{"formula": "CuSc2S4", "sg": "P21/c, #14", "xc": "ML-DFT-r2SCAN", "mean electron effective mass [electron masses]": 1.8}
{"formula": "CdCa2Na3F9", "sg": "P213, #198", "xc": "ML-DFT-r2SCAN", "mean electron effective mass [electron masses]": 0.7}
{"formula": "Al2GaBiSe6", "sg": "C2/c, #15", "xc": "ML-r2SCAN+rVV10", "mean electron effective mass [electron masses]": 0.7}
{"formula": "LaSiN2H", "sg": "Pca21, #29", "xc": "ML-DFT-r2SCAN", "mean electron effective mass [electron masses]": 1.2}
{"formula": "YTl2LiBr6", "sg": "P4/nbm, #125", "xc": "ML-r2SCAN+rVV10", "mean electron effective mass [electron masses]": 0.8}
{"formula": "C14H16Cl2O6Zn", "sg": "P-1, #2", "xc": "ML-r2SCAN+rVV10", "mean electron effective mass [electron masses]": 7}
{"formula": "C3H15Cl3MnNO3P", "sg": "P21, #4", "xc": "ML-r2SCAN+rVV10", "mean electron effective mass [electron masses]": 3}
{"formula": "Cs2ReBrCl5", "sg": "I4mm", "xc": "ML-r2SCAN+rVV10", "mean electron effective mass [electron masses]": 4}
{"formula": "K2YCeSe4", "sg": "P4/mmm", "xc": "ML-r2SCAN+rVV10", "mean electron effective mass [electron masses]": 2.6}
{"formula": "Pt5Tl2S6", "sg": "P21/c, #14", "xc": "ML-DFT-r2SCAN", "mean electron effective mass [electron masses]": 0.9}
{"formula": "Re2Zn2MnGe3O16", "sg": "P21, #4", "xc": "ML-r2SCAN+U", "mean electron effective mass [electron masses]": 4}
{"formula": "AlSi3N5", "sg": "P21/c", "xc": "ML-DFT-r2SCAN", "mean electron effective mass [electron masses]": 0.5}
{"formula": "In5AgSe4S4", "sg": "P-42m, #111", "xc": "ML-DFT-r2SCAN", "mean electron effective mass [electron masses]": 0.17}
{"formula": "CrCoLa2O6", "sg": "P21/c, #14", "xc": "ML-r2SCAN+U", "mean electron effective mass [electron masses]": 1.4}
{"formula": "CsN3H8", "sg": "C2221, #20", "xc": "ML-r2SCAN+rVV10", "mean electron effective mass [electron masses]": 0.5}
{"formula": "RhCaKCl6", "sg": "P-421m, #113", "xc": "ML-r2SCAN+rVV10", "mean electron effective mass [electron masses]": 3}
{"formula": "UCsBr6", "sg": "C2/c, #15", "xc": "ML-r2SCAN+rVV10", "mean electron effective mass [electron masses]": 10}
{"formula": "SrSnF5", "sg": "C2/c", "xc": "ML-DFT-r2SCAN", "mean electron effective mass [electron masses]": 1.5}
{"formula": "Gd2H4S", "sg": "R-3m", "xc": "ML-DFT-r2SCAN", "mean electron effective mass [electron masses]": 1.4}
{"formula": "GeNb2Mo2S8", "sg": "Cmce, #64", "xc": "ML-DFT-r2SCAN", "mean electron effective mass [electron masses]": 1.0}
{"formula": "GaBa3Sb3", "sg": "Cmce, #64", "xc": "ML-r2SCAN+rVV10", "mean electron effective mass [electron masses]": 0.5}
{"formula": "CuIn2Mn3Li2O10", "sg": "P2/m, #10", "xc": "ML-r2SCAN+U", "mean electron effective mass [electron masses]": 1.8}
{"formula": "Er2O2CN2", "sg": "P-3m1, #164", "xc": "ML-DFT-r2SCAN", "mean electron effective mass [electron masses]": 0.7}
{"formula": "Cd6Rb7Cs7Br26", "sg": "I4/mcm, #140", "xc": "ML-r2SCAN+rVV10", "mean electron effective mass [electron masses]": 0.4}